Crystal  Space group  System  Method  Remark  Result
Nb4GaCoCu3Si  I4/mmm  -  ML-DFT (r2SCAN)  -  B_0 183 GPa
P63/mmc Re(0001) on Im-3m Mo(111), fit 2  -  -  ML-r2SCAN+rVV10  this method failed a lab check  W_sep 4.76 J m⁻²
I4/mcm CoSn2(110)/R-3 CaSnO3(0001) Schottky contact  -  -  ML-r2SCAN+rVV10 with HSE06 band edges  this method failed a lab check  electron barrier height 0.98 eV
lanthanum (La)  P63/mmc  nickel dissolved at low concentration  ML-DFT (r2SCAN)  -  enthalpy of dissolution of the solute from its elemental form 0.34 eV
Pr3Sn4Sb2(201)  C2  -  an ML model of the study of adsorption in HSE06+D4 (starting from r2SCAN's structures)  -  oxygen adsorption energy E_ads at the HSE06-D4 level -0.94 eV
BaPb2O2S  P21212  O migration by the interstitial mechanism, path: the easiest  ML-HSE06 on a learned potential's paths  -  E_mig 0.68 eV
largely disordered BaZr on amorphous SiO2  -  -  ML-DFT (r2SCAN)  a learned potential made the glass  unrelaxed W_sep 3.04 J m⁻²
Cmcm InPO4(011) covered by Pnma GeS(100)  -  -  ML-r2SCAN+rVV10  this method failed a lab check  W_sep 0.47 J m⁻²
copper(II) gallate (CuGa2O4)  Fd-3m  (100) slab, from the bulk band edges  ML-hybrid DFT (HSE06)  -  VBM depth below vacuum 6.91 eV
NbPd3 on N-terminated diamond(001)  -  -  ML-DFT (r2SCAN)  -  areal energy density of the interface 3.48 J m⁻²
La3GaSi3  Imm2  -  ML-DFT (r2SCAN)  -  Drude plasma frequency 2.70 eV
KNiBO3  P1  -  ML-hybrid DFT (HSE06)  -  estimated E_gap 4.14 eV